Surrogate-model predictions

compound & space group & system & method & result \\
\hline
rhombohedral LaAlO3 & - & interstitial Ge atom [+4] & estimated r2SCAN & migration barrier 1.74 eV \\
TiO2 & P42/mnm & ruthenium migration by the interstitial mechanism, rutile, charge +3 & estimated r2SCAN & energy barrier for diffusion (excluding formation) 1.8 eV \\